# Properties predicted by machine learning for real and hypothetical materials (not first-principles results)

SiGe–a-Mg0.7Be0.3O interface / ML-r2SCAN with hybrid band edges (remark: a learned potential made the glass; this method failed a lab check) / CBO (insulator relative to the semiconductor): 2.24 eV
amorphous Ti0.9Hf0.1O2 on Ga2AsP / ML-r2SCAN with hybrid band edges (remark: a learned potential made the glass; this method failed a lab check) / CBO (insulator relative to the semiconductor): 0.22 eV
ML WSe2–a-Ti0.9Mg0.1O1.9 interface / ML-r2SCAN with hybrid band edges (remark: a learned potential made the glass; this method failed a lab check) / CBO (insulator relative to the semiconductor): -0.22 eV
4H-SiC–a-B0.8Hf0.2O1.6 interface / ML-r2SCAN with hybrid band edges (remark: a learned potential made the glass; this method failed a lab check) / CBO (insulator relative to the semiconductor): 2.55 eV
amorphous La1O1.29N0.14 on 4H-SiC / ML-r2SCAN with hybrid band edges (remark: a learned potential made the glass; this method failed a lab check) / CBO (insulator relative to the semiconductor): -0.07 eV
InGaSb2–a-P0.6Al0.4O2.1 interface / ML-r2SCAN with hybrid band edges (remark: a learned potential made the glass; this method failed a lab check) / CBO (insulator relative to the semiconductor): 4.61 eV
amorphous Al0.9Si0.1O1.13N0.28 on monolayer MoS2 / ML-r2SCAN with hybrid band edges (remark: a learned potential made the glass; this method failed a lab check) / CBO (insulator relative to the semiconductor): 2.08 eV
amorphous Nb0.8Hf0.2O2.4 on monolayer WSe2 / ML-r2SCAN with hybrid band edges (remark: a learned potential made the glass; this method failed a lab check) / CBO (insulator relative to the semiconductor): -0.29 eV
GaP–a-AlO0.6N0.6 interface / ML-r2SCAN with hybrid band edges (remark: a learned potential made the glass; this method failed a lab check) / CBO (insulator relative to the semiconductor): 1.10 eV
Si–a-Ta0.6Si0.4O2.3 interface / ML-r2SCAN with hybrid band edges (remark: a learned potential made the glass; this method failed a lab check) / CBO (insulator relative to the semiconductor): 0.91 eV
Ga2AsP–a-ZrO2 interface / ML-r2SCAN with hybrid band edges (remark: a learned potential made the glass; this method failed a lab check) / CBO (insulator relative to the semiconductor): 1.06 eV
GaN–a-Si2Tb2O7 interface / ML-r2SCAN with hybrid band edges (remark: a learned potential made the glass; this method failed a lab check; 4f levels left out) / CBO (insulator relative to the semiconductor): 2.78 eV
ML MoS2–a-Ti0.7Mg0.3O1.7 interface / ML-r2SCAN with hybrid band edges (remark: a learned potential made the glass; this method failed a lab check) / CBO (insulator relative to the semiconductor): 1.16 eV
amorphous La0.9Hf0.1O1.13N0.28 on 4H-SiC / ML-r2SCAN with hybrid band edges (remark: a learned potential made the glass; this method failed a lab check) / CBO (insulator relative to the semiconductor): -0.09 eV
Ga2AsSb–a-Ge0.8Hf0.2O2 interface / ML-r2SCAN with hybrid band edges (remark: a learned potential made the glass; this method failed a lab check) / CBO (insulator relative to the semiconductor): 1.50 eV
Si–a-Y0.6Dy0.4O1.5 interface / ML-r2SCAN with hybrid band edges (remark: a learned potential made the glass; this method failed a lab check; 4f levels left out) / CBO (insulator relative to the semiconductor): 1.56 eV